Surrogate-model predictions

At the ML-predicted HSE06 level, a single Li interstitial next to an interstitial F atom in monoclinic HfO2 shows a charge-neutral pair binding energy of 4.83 eV.